Machine-learning estimates, not calculations

With ML-predicted r2SCAN+rVV10, we obtain for orthorhombic bismuth sulfide (100) with a fcc palladium(110) overlayer (remark: this method failed a lab check: work of separation) an interfacial work of separation of 1.96 J/m2.